Estimates from a network trained on simulations (not simulated directly):

We ran ML-r2SCAN meta-GGA on Ca9Mg34In4Ni6Sn in P-3m1 and found that its absorptive part of the interband relative permittivity at 2 eV is 17.5.

When ZrIrAl5 in P4/mmm is calculated with ML-r2SCAN meta-GGA, the absorptive part of the interband relative permittivity at 2 eV is 16.5.

We ran ML-r2SCAN meta-GGA on LaTh2Mn3C6 in Amm2 and found that its absorptive part of the interband relative permittivity at 2 eV is 16.5.

We ran ML-r2SCAN meta-GGA on SrMnAs3 in Cmcm and found that its absorptive part of the interband relative permittivity at 2 eV is 13.6.

When AuSc6Se3O2 in C2/m is calculated with ML-r2SCAN meta-GGA, the absorptive part of the interband relative permittivity at 2 eV is 10.4.

When Ca3RhSb2O9 in P-3m1 is calculated with ML-r2SCAN meta-GGA, the absorptive part of the interband relative permittivity at 2 eV is 1.07.

We ran ML-r2SCAN meta-GGA on Ni2RuSe4 in P-1 and found that its absorptive part of the interband relative permittivity at 2 eV is 17.9.

We ran ML-r2SCAN meta-GGA on Dy2Pt7In16 in P31m and found that its absorptive part of the interband relative permittivity at 2 eV is 21.0.

When VRuRh in P3m1 is calculated with ML-r2SCAN meta-GGA, the absorptive part of the interband relative permittivity at 2 eV is 52.0.

We ran ML-r2SCAN meta-GGA on ordered Ag2Te0.5S2.5 in I4/m and found that its absorptive part of the interband relative permittivity at 2 eV is 10.0.

We ran ML-r2SCAN meta-GGA on SrY3In9SnPt6 in R3m and found that its absorptive part of the interband relative permittivity at 2 eV is 17.8.

When Nb2Co6B in Fm-3m is calculated with ML-r2SCAN meta-GGA, the absorptive part of the interband relative permittivity at 2 eV is 43.9.